{"formula": "MoS2 monolayer in contact with Rh (110)", "xc": "ML-r2SCAN+rVV10", "unrelaxed interfacial cleavage energy [J/m^2]": 1.9}
{"formula": "AuCuB", "sg": "Pmn21", "xc": "ML-r2SCAN", "intraband plasma frequency [eV]": 5.4}
{"formula": "CaYCuTeSe2", "sg": "Cmcm", "case": "F_Se defect", "xc": "ML-HSE06", "remark": "further charges may be stable", "transition level ε(+1/0) measured from the VBM [eV]": 1.4}
{"formula": "AlAs1−xSbx (x = 0.375)/InxAl1−xAs (x = 0.375) heterostructure on a (001) AlP substrate", "xc": "ML-HSE06 with spin–orbit coupling", "remark": "this method failed a lab check", "valence-band offset (AlAs0.625Sb0.375 minus In0.375Al0.625As) [eV]": 0.4}